Ca<sub>3</sub>V<sub>2</sub>O<sub>8</sub> (#64) by ML-r2SCAN+U+rVV10 → predicted E<sub>g</sub> 3.94 eV